ML estimates for real and hypothetical materials

ML-r2SCAN predicts that a neutral silicon vacancy in LiSi5C5 (P3m1, No. 156) (μ_Si at the Si-rich limit) has an energy of formation of 4.0 eV.
ML-PBEsol gives HfTi2N3 (P-3m1, No. 164) an electron-phonon resistivity at 300 K of 19 uOhm cm.
an ML model of the study of adsorption in HSE06+D4 (starting from r2SCAN's structures) predicts that the (10-10) surface of WNiB (P-62m) has a ΔE_ads of O (HSE06-D4) of -1.8 eV.
ML-r2SCAN with HSE06 band edges predicts that Se on As's site in Hf2RhIrAs2 (Pm) (in the growth that favours it most) (remark: further charges may be stable) has a defect formation enthalpy with the Fermi energy at midgap of 1.1 eV.